Ra₅Sc₅Ag₅Te₉S₆ (P1̄, triclinic) by ML-r2SCAN with spin–orbit coupling => r2SCAN gap with SOC 0.91 eV
ICl₇ (Aea2, orthorhombic) by ML-r2SCAN with spin–orbit coupling => r2SCAN gap with SOC 1.94 eV
Nd4O(NO3)(OH)9 (P21) by ML-r2SCAN with spin–orbit coupling (remark: 4f levels left out) => r2SCAN gap with SOC 3.83 eV
Na6H5F (I-43m) by ML-r2SCAN with spin–orbit coupling => r2SCAN gap with SOC 4.59 eV